Approximate values from a learned model for possibly hypothetical materials (not simulated directly):

A-type dysprosia, N substituting for O (N_O)
functional: ML-HSE06
remark: further charges may be stable; 4f levels left out
acceptor ionization energy (0/-): 2.06 eV

Ti5In in P4/mmm
functional: ML-r2SCAN
unscreened plasma frequency: 2.52 eV

Ge2CaCo9 in R-3m, (01-18) surface
functional: ML-r2SCAN
work function φ: 3.96 eV

monolayer MoSi2N4 on Pt(110)
functional: ML-r2SCAN+rVV10 with HSE06 band edges
remark: this method failed a lab check
n-type Schottky barrier: 0.45 eV

1L-SnSe₂ in contact with Nb (100)
functional: ML-r2SCAN+rVV10
unrelaxed work of separation W_sep: 7.04 J/m²

(010)-oriented wurtz-stannite Li₂CdSiS₄ surface
functional: ML-r2SCAN
surface energy γ: 0.26 J/m²

monoclinic MgGa₂GeO₆ in C2/c, monoclinic
functional: ML-r2SCAN+U
bulk elastic modulus: 120 GPa

(010)-oriented orthorhombic TiSnS₄ surface in Pmn2₁, orthorhombic
functional: ML-r2SCAN
E_vac − E_VBM: 6.48 eV